Predictions of a model fitted to DFT for materials that may not exist (not calculations)

GaZn₆Ru₂ (C2/m) by ML-r2SCAN → Drude plasma frequency 4.01 eV
RuTi₂V₃ (P4/mmm) by ML-r2SCAN → Drude plasma frequency 3.73 eV
In₅Zn₆Y (C2/m) by ML-r2SCAN → Drude plasma frequency 5.43 eV
La₈NiSbIr₂ (P2/m) by ML-r2SCAN → Drude plasma frequency 2.06 eV
Hf₈Sb (I4/mmm) by ML-r2SCAN → Drude plasma frequency 2.95 eV
GaSc₄CSb (Cmcm) by ML-r2SCAN → Drude plasma frequency 1.00 eV
RuSc₃K₂O₆ (P1) by ML-r2SCAN → Drude plasma frequency 1.30 eV
Sc₅SbAs₄ (I4/m) by ML-r2SCAN → Drude plasma frequency 2.52 eV